# Properties predicted by machine learning

monoclinic Ca$_{2}$K$_{3}$PaTe$_{6}$ (C2/m, no. 12), substitutional zirconium impurity at the protactinium site (Zr$_{\mathrm{Pa}}$) by ML-r2SCAN+rVV10, against HSE06's band edges → ionisation energy of the defect's deepest level with respect to the closer band edge 0.52 eV
tetragonal Al$_{2}$As$_{4}$CdGe (I$\bar{4}$, no. 82), interstitial boron atom (B$_{\mathrm{i}}$) by ML-r2SCAN+rVV10, against HSE06's band edges → ionisation energy of the defect's deepest level with respect to the closer band edge 0.67 eV
Bi4GeS7 (P-3m1), interstitial Br by ML-r2SCAN+rVV10, against HSE06's band edges → ionisation energy of the defect's deepest level with respect to the closer band edge 0.318 eV
orthorhombic C$_{2}$N$_{2}$Se (Cmce, no. 64), substitutional silicon impurity at the selenium site (Si$_{\mathrm{Se}}$) by ML-r2SCAN+rVV10, against HSE06's band edges → ionisation energy of the defect's deepest level with respect to the closer band edge 1.83 eV